ML-HSE06+SOC predicts that the interface of Al0.25Ga0.75As0.4375P0.5625 with ZnS1−xTex (x = 0.75) on a (001) GaP substrate has an estimated band gap Eg of Al0.25Ga0.75As0.4375P0.5625 of 1.9 eV.
ML-r2SCAN+rVV10 gives NiBi2Cu2O4Te2 (I4/mmm) a light transmittance τv of a 10 nm layer of 67 %.